NiCa2MgSi2O8 in P-3m1 was studied in ML-r²SCAN, where its electronic dielectric constant equals 3.16.

triclinic Tm6CdIr2Se4S9 in P-1 was studied in ML-r²SCAN, where its electronic dielectric constant equals 7.95.

orthorhombic Rb2AgNbTe4 in Fddd was studied in ML-r²SCAN, where its r2SCAN-calculated ε_inf equals 5.75.

monoclinic Cs2KRbGe2Se6 in Pm was studied in ML-r²SCAN, where its r2SCAN-calculated ε_inf equals 3.92.

Within ML-HSE06, on the structure from r²SCAN+rVV10, cubic Cs3Rb2Er2AgCl12 in F-43m is found to have a high-frequency dielectric constant (HSE06) of 2.66.

Within ML-r²SCAN, monoclinic SrCd3Pb4I8O4 in P21/c is found to have an electronic dielectric constant of 5.17.

Within ML-r²SCAN, hexagonal CsGe3TaO9 in P-6c2 is found to have an electronic dielectric constant of 3.06.

Within ML-r²SCAN and r²SCAN+rVV10, monoclinic Ca2LaAgSe2S2 in P21/c is found to have an electronic dielectric constant of 6.12.

Cd3TeO6 in P21/c was studied in ML-HSE, where its electronic dielectric constant equals 4.14.

Within ML-HSE, trigonal Sr2TiTa2MoO12 in P3 is found to have an electronic dielectric constant of 3.79.

tetragonal CaSm2PtO5 in P42/nbc was studied in ML-r²SCAN, where its electronic dielectric constant equals 5.15.

Ba2Ge3O8 in P-3m1 was studied in ML-HSE, where its electronic dielectric constant equals 3.26.

Within ML-r²SCAN, NaNbWO6 in P-421m is found to have an electronic dielectric constant of 4.91.

Within ML-r²SCAN, monoclinic Ac2MgHfTe6 in P21/c is found to have a r2SCAN-calculated ε_inf of 9.9.

triclinic GaCuSn2Se3S3 in P-1 was studied in ML-HSE, where its electronic dielectric constant equals 6.69.

triclinic AgTiF6 in P-1 was studied in ML-r²SCAN and HSE06, where its electronic dielectric constant equals 2.71.

tetragonal TiTcO4 in P-421m was studied in ML-r²SCAN+U and HSE06, where its electronic dielectric constant equals 7.00.

triclinic Ra3Mg3BeB3O9F5 in P-1 was studied in ML-HSE, where its electronic dielectric constant equals 2.64.

Within ML-r²SCAN and HSE06, monoclinic CsSbP2S8 in C2 is found to have an electronic dielectric constant of 4.78.

Ag6ZrMoS8 in P212121 was studied in ML-r²SCAN and r²SCAN+rVV10, where its electronic dielectric constant equals 6.26.

Within ML-r²SCAN, monoclinic MgSc3ZrN5 in Cm is found to have an electronic dielectric constant of 8.8.

Within ML-r²SCAN, orthorhombic NaGaO2 (sodium metagallate) in Pna21 is found to have a r2SCAN-calculated ε_inf of 2.87.

Within ML-HSE, hexagonal La6Tb9Si5Ni5S35 in P63 is found to have an electronic dielectric constant of 6.64.

Within ML-HSE, triclinic Ca4Cu(SO4)2(OH)6 in P-1 is found to have an electronic dielectric constant of 2.67.